1. cubic PrB6(111)/cubic IrSb3(110) contact: ML-r2SCAN+rVV10 with HSE06 band edges (remark: this method failed a lab check; 4f levels left out) electron injection barrier 0.8 eV
2. tetragonal ZrSiSe(001)/cubic SiGe(110) contact: ML-r2SCAN+rVV10 with HSE06 band edges (remark: this method failed a lab check) electron injection barrier 0.7 eV
3. Fm-3m Cu(111) on Pca21 ZrO2(100): ML-r2SCAN+rVV10 with HSE06 band edges (remark: this method failed a lab check) electron injection barrier 1.3 eV
4. hexagonal YCu5(0001)/hexagonal WS2(0001) contact: ML-r2SCAN+rVV10 with HSE06 band edges (remark: this method failed a lab check) electron injection barrier 0.6 eV